Surrogate-model predictions

compound	functional	remark	work of separation W_sep [J/m^2]
Cm ScAl3N4(010) [wurtzite (11-20)]/Fm-3m rubidium selenide (111) stack	estimated r2SCAN+rVV10	-	0.5
Im-3m Ra(110) on Im-3 IrAs3(110)	estimated r2SCAN+rVV10	this method failed a lab check: work of separation	2
Imm2 copper germanium telluride (101)/Fm-3m lead(111) stack	estimated r2SCAN+rVV10	-	0.9
Pm-3m SrHg(100)/I41/amd yttrium disilicide (103) stack	estimated r2SCAN+rVV10	-	1.5
Pm-3n V3Sn(100) on Pnnm Ti2Se(100)	estimated r2SCAN+rVV10	-	3.1
I4/mcm dimolybdenum boride (001)/Im-3m tantalum(110) stack	estimated r2SCAN+rVV10	-	5.7
P63/mmc Zr2InN(0001)/Fm-3m lithium selenide (111) stack	estimated r2SCAN+rVV10	this method failed a lab check: work of separation	0.8
Fm-3m germanium telluride (110)/Pnma AlO2H(100) stack	estimated r2SCAN+rVV10	-	0.4
Im-3m iron(100)/P63/mmc carbon(0001) stack	estimated r2SCAN+rVV10	-	1
R3m germanium telluride (11-20)/C2/m barium bismuthate (010) stack	estimated r2SCAN+rVV10	-	1.3
P-6m2 WN(10-12) on I4/mmm Ca4Bi2O(001)	estimated r2SCAN+rVV10	this method failed a lab check: work of separation	1.6
P21/m vanadium pentoxide (001)/Pna21 zinc germanium nitride (100) stack	estimated r2SCAN+rVV10	-	0.7
P63mc aluminum nitride (0001)A/R-3 La4Ti3O12(0001) stack	estimated r2SCAN+rVV10	-	2.1
P6222 niobium digermanide (0001)/P63/mmc barium nickelate (10-10) stack	estimated r2SCAN+rVV10	this method failed a lab check: work of separation	0.9
P2/c gadolinium tantalate (11-1)/I-4 boron arsenate (100) stack	estimated r2SCAN+rVV10	-	0.6
ruthenium aluminide (110) bonded to Ti-ended pentatitanium trisilicide (0001)	estimated r2SCAN+rVV10	this method has passed no lab check, and failed one on pairs that react	3.7